Estimates from a network trained on simulations for real and hypothetical materials:

When hexagonal Cu3Mg2TaO6 (space group No. 193) is calculated with ML-r2SCAN, the shear modulus G is 50 GPa.
We ran ML-r2SCAN on tetragonal Ra2MgGe2O7 (space group No. 113) and found that its shear modulus G is 34.9 GPa.
We ran ML-r2SCAN on monoclinic Mg24Cr7TeO48 (space group No. 8) and found that its shear modulus G is 54 GPa.
We ran ML-r2SCAN on orthorhombic YTiTaO6 (space group No. 33) and found that its shear modulus G is 96 GPa.